Approximate values from a learned model for known or invented materials (not calculations)

ML-r²SCAN+rVV10 run on GaB26As27 (C2) finished: estimated band gap = 1.2 eV
ML-r²SCAN+U run on V2TiS6 (Cm) (remark: without LO-TO splitting) finished: ω_max(Γ) = 430 1/cm
ML-r²SCAN+rVV10 run on amorphous Zr–Hf–La–O–N (27 at.% Zr, 4.9 at.% Hf, 2.8 at.% La, 60.1 at.% O and 5.2 at.% N) (remark: a learned potential made the glass) finished: elastic modulus (E) = 136 GPa
ML-r²SCAN+rVV10 with HSE06 band edges run on R-3m NaLuS2(0001) on C2/c Bi2Se3O10(110), fit 2 finished: valence band offset (NaLuS2 relative to Bi2Se3O10) = 2.7 eV
ML-PBE0 run on zircon-type ZrSiO4, La-on-Zr substitution (remark: further charges may be stable) finished: (+/0) level relative to the valence band maximum = 0.4 eV
ML-r2SCAN run on AuPt3Mg2(100) slab (Cmmm) finished: surface energy = 1.6 J m⁻²
ML-r²SCAN+rVV10 with HSE06 band edges run on RuIn3 (101) on top of BaWO4 (001) finished: valence band offset (RuIn3 relative to BaWO4) = 4.5 eV
ML-r²SCAN+rVV10 run on WIr2Cu5Sr4O4 (P4/mmm) finished: shear modulus of elasticity = 55 GPa
ML-r²SCAN+rVV10 with HSE06 band edges run on Ia-3 Y2O3(110) on Fd-3m Si(111), fit 3 finished: valence band offset (Y2O3 relative to Si) = -3.6 eV
ML-r²SCAN+rVV10 run on Zr3CdZn2O12H6 (P21/c) finished: shear modulus of elasticity = 44 GPa
ML-HSE06 run on AlMgLiP2(100) slab (P21/c), from the bulk band edges finished: ionization potential = 4.8 eV
ML-r²SCAN+rVV10 run on PdSe2 (001) on an AlInAs2 (100) [zincblende (110)] substrate (remark: this method failed a lab check) finished: work of separation (WoS) = 0.4 J m⁻²
ML-r2SCAN run on AuRbS (P42/nmc) finished: shear modulus of elasticity = 7 GPa
ML-r²SCAN+rVV10 run on In3AsP6 (I4/m) finished: r2SCAN-BTE orientationally averaged lattice thermal conductivity at 300 K in the isotopically pure limit = 6 W/mK
ML-r2SCAN run on NiAl2GeO6 (R3), (11-20) surface, from the bulk band edges finished: ionization potential = 7.7 eV
ML-r2SCAN run on Ir3Fe9B4 (Pm) finished: Drude plasma energy ħΩ_p = 2.8 eV
ML-r2SCAN run on Cd solute in W at 500 K finished: Gibbs energy of GB segregation = -1.5 eV
ML-r2SCAN run on Pt2Mg5(10-13) slab (P63/mmc) finished: electron work function = 3.6 eV
ML-HSE06+SOC run on InAsP (93.75% P)–In0.1875Al0.375Ga0.4375As heterointerface, pseudomorphic on InP(001) (remark: this method failed a lab check) finished: valence band offset (InAs0.0625P0.9375 relative to In0.1875Al0.375Ga0.4375As) = -0.3 eV
ML-HSE06 run on CaGeBi2O6 (R-3) finished: estimated band gap = 4.2 eV
ML-r²SCAN with HSE06 band edges run on Al4GeO8 (C2/m), Co-on-Ge substitution, at the allowed chemical potentials that minimize its formation energy (remark: further charges may be stable) finished: formation energy (EF = Eg/2) = 0.6 eV
ML-r²SCANh run on InZn2AgSe4 (I-42m) finished: total (electronic + ionic) dielectric constant = 10
ML-r2SCAN run on Hf3Sc4Mn18P16 (P-6m2) finished: estimated band gap = 0.0 eV
an ML model of a learned potential run on amorphous Ga58Y29Al13 oxynitride with 37% N finished: volumetric mass density = 4.5 g/cm^3
ML-r2SCAN run on NiMnLaSi2 (I-4m2), neutral Si-site vacancy, Si-rich regime finished: E_form = 2.6 eV
ML-HSE06 run on ThCu2P2 (P-3m1), (10-12) surface, from the bulk band edges finished: ionization potential = 4.3 eV
ML-r²SCAN+D3 run on amorphous SiAsSe (atomic ratio Si:As:Se = 23:25:52) (remark: a learned potential made the glass) finished: estimated Eg (without band tails) = 2.0 eV
ML-r²SCAN+rVV10 with HSE06 band edges run on ML antimonene in contact with Ni (111) (remark: this method failed a lab check) finished: Schottky barrier Φn = 0.9 eV
ML-r²SCAN and r²SCAN+rVV10 run on Fr3BSb2 (C2/c) finished: ε_inf = 5.4
ML-r2SCAN run on Na3Pr2YO6 (C2/c), (100) surface, from the bulk band edges (remark: 4f levels left out) finished: ionization potential = 4.4 eV
ML-r2SCAN run on CaCuAl (P3m1) finished: formation enthalpy = -0.2 eV per atom
ML-r²SCAN with HSE06 band edges run on Al3AgAs2O2 (P-4m2), Al-site vacancy, at the allowed chemical potentials that minimize its formation energy (remark: further charges may be stable) finished: formation energy (EF = Eg/2) = 3.2 eV